Formula & Symmetry & Case & Functional & Valence band maximum below the vacuum level [eV] \\
\hline
Ba4Ta2O9 & P-3c1 & (0001) surface & ML-DFT-r2SCAN & 2.7 \\
YSbS₃ (110) surface & P2₁/m & - & ML-DFT-PBEsol & 5.6 \\